At the ML-r2SCAN with HSE06 band edges level, InP(100) with a V₂B₃ overlayer (remark: this method failed a lab check) shows an Ec − EF at the interface of 0.4 eV.

At the ML-r2SCAN with HSE06 band edges level, AlN(0001) with a RhSb overlayer (remark: this method failed a lab check) shows an Ec − EF at the interface of 2.2 eV.

According to ML-r2SCAN with HSE06 band edges, AlGaN₂(101̄0) with a Nb₃Au₂ overlayer (remark: this method failed a lab check) has an Ec − EF at the interface of 1.6 eV.

At the ML-r2SCAN with HSE06 band edges level, CuSe2 on Ge(001) (remark: this method failed a lab check) shows an Ec − EF at the interface of 0.4 eV.

According to ML-r2SCAN with HSE06 band edges, ScRh3 on InAlAs2(110) (remark: this method failed a lab check) has an Ec − EF at the interface of 0.4 eV.

At the ML-r2SCAN with HSE06 band edges level, GaN(0001̄) with a VZn₃ overlayer (remark: this method failed a lab check) shows an Ec − EF at the interface of 1.6 eV.

At the ML-r2SCAN with HSE06 band edges level, AlGaN₂(0001̄) with a Zr₂Pd overlayer (remark: this method failed a lab check) shows an Ec − EF at the interface of 1.3 eV.

According to ML-r2SCAN with HSE06 band edges, β-Ga₂O₃(010) with a FePt overlayer (remark: this method failed a lab check) has an Ec − EF at the interface of 0.9 eV.

At the ML-r2SCAN with HSE06 band edges level, GaSb(100) with a TaPd₃ overlayer (remark: this method failed a lab check) shows an Ec − EF at the interface of 0.4 eV.

According to ML-r2SCAN with HSE06 band edges, c-BN(001) with a CaSi overlayer (remark: this method failed a lab check) has an Ec − EF at the interface of 2.8 eV.

At the ML-r2SCAN with HSE06 band edges level, Si(100) with a Mo₂S₃ overlayer, with Ti segregated at the interface (remark: this method failed a lab check) shows an Ec − EF at the interface of 0.3 eV.

At the ML-r2SCAN with HSE06 band edges level, 6H-SiC(0001) with an Y₃Ge₅ overlayer (remark: this method failed a lab check) shows an Ec − EF at the interface of 0.9 eV.

According to ML-r2SCAN with HSE06 band edges, ZnO(0001) with a TiPt₃ overlayer (remark: this method failed a lab check) has an Ec − EF at the interface of -0.6 eV.

According to ML-r2SCAN with HSE06 band edges, Si(100) with a ZrGa₂ overlayer (remark: this method failed a lab check) has an Ec − EF at the interface of 0.2 eV.

At the ML-r2SCAN with HSE06 band edges level, ZnO(0001) with a Sc₂Sb overlayer (remark: this method failed a lab check) shows an Ec − EF at the interface of -0.4 eV.

According to ML-r2SCAN with HSE06 band edges, PtGe on H-terminated diamond(111) (remark: this method failed a lab check) has an Ec − EF at the interface of 4.8 eV.

According to ML-r2SCAN with HSE06 band edges, InAlAs₂(001) with a NiZn overlayer (remark: this method failed a lab check) has an Ec − EF at the interface of 0.5 eV.

At the ML-r2SCAN with HSE06 band edges level, 3C-SiC(110) with a VCoSi overlayer (remark: this method failed a lab check) shows an Ec − EF at the interface of 0.5 eV.

According to ML-r2SCAN with HSE06 band edges, 6H-SiC(0001) with a LaRh₃ overlayer (remark: this method failed a lab check) has an Ec − EF at the interface of 1.2 eV.

At the ML-r2SCAN with HSE06 band edges level, 3C-SiC(110) with a ScGa overlayer (remark: this method failed a lab check) shows an Ec − EF at the interface of 0.5 eV.

According to ML-r2SCAN with HSE06 band edges, β-Ga₂O₃(001) with an YC₂ overlayer (remark: this method failed a lab check) has an Ec − EF at the interface of 0.0 eV.

At the ML-r2SCAN with HSE06 band edges level, SiGe(110) with a ScGa₃ overlayer (remark: this method failed a lab check) shows an Ec − EF at the interface of 0.6 eV.

According to ML-r2SCAN with HSE06 band edges, CdZnTe₂(001) with a W₂B overlayer (remark: this method failed a lab check) has an Ec − EF at the interface of 0.8 eV.

At the ML-r2SCAN with HSE06 band edges level, YPb2 on Si(111) (remark: this method failed a lab check) shows an Ec − EF at the interface of 0.3 eV.